Estimated by a model fitted to DFT

Compound; Symmetry; System; Method; Migration barrier [eV]
SiC; P63mc; Na migration by the vacancy mechanism, 4H, on C's site, paired with a vacancy of C, charge -1; ML-predicted r2SCAN meta-GGA; 4.78